# Output of a DFT surrogate for real and hypothetical materials (not first-principles results)

When C2Li2N5Ta (space group P-1) is calculated with ML-r2SCAN+rVV10 shifted to the HSE06 gap, the double refraction for 589 nm light is 0.95.